Surrogate-model predictions for materials that may not exist.

When La7Hf6Co6Pt2 in P21, no. 4 is calculated with ML-DFT-r2SCAN, the interband part of Im ε(ω) at a photon energy of 0.5 eV is 71. When SmY3V3Re2Ge5 in Imm2 is calculated with ML-DFT-r2SCAN (remark: 4f moments left out), the maximum magnetic moment on an individual atom is 0.75 Bohr magnetons. We ran ML-DFT-r2SCAN on B(CO3)(OH) in P212121, no. 19 (300 K) and found that its median group velocity of heat-carrying phonons is 3.42 km/s. We ran ML-DFT-r2SCAN on MgZr2Ni9 in P4/mmm, no. 123 and found that its Re(ε) at 633 nm is -1.7.